# Neural-network predictions for possibly hypothetical materials (not first-principles results)

crystal & symmetry & method & predicted VBM–CBM gap [eV] \\
\hline
Zr$_{3}$Mg$_{3}$Ge$_{6}$O$_{17}$ & I4$_{1}$md, tetragonal & ML-r2SCAN & 2.51 \\